Values estimated by a neural network

Formula, Symmetry, System, Theory, Remark, Ionisation energy [eV]
triclinic C₁₅H₁₂O₂S(011̄) surface, P1̄, from the bulk band edges, ML-r2SCAN+rVV10, -, 5.27
hexagonal AgBi₅Te₈(213̄0) surface, P6₃mc, from the bulk band edges, ML-HSE, -, 5.06
triclinic Tm₆Al₃Ga₃ReS₁₂O₈(111̄) surface, P1̄, from the bulk band edges, ML-r²SCAN, 4f levels left out, 5.56
rhombohedral AcWN₃(112̄0) surface, R3c, from the bulk band edges, ML-r²SCAN, -, 5.32
CaCu2O3, Cmmm, "(001) surface, from the bulk band edges", ML-HSE, -, 3.16
rhombohedral TlGaO₂(101̄1) surface, R3̄m, from the bulk band edges, ML-HSE, -, 4.91
monoclinic Ge₅CdS₆(312̄) surface, C2/m, from the bulk band edges, ML-HSE, -, 4.72
tetragonal PtScTaO₆(100) surface, P4₂nm, from the bulk band edges, ML-r²SCAN, -, 7.36
monoclinic Ba₃CaAlMoF₁₅(011) surface, P2/c, from the bulk band edges, ML-HSE, -, 6.84
orthorhombic Mg₂CdSb₂(111) surface, Ibca, from the bulk band edges, ML-r²SCAN, -, 4.37
triclinic C₃H₁₂CuN₂O₉S(100) surface, P1̄, from the bulk band edges, ML-HSE, -, 7.53
tetragonal Cs₃BiCl₆(210) surface, P4₂/m, from the bulk band edges, ML-r2SCAN+rVV10, -, 6.22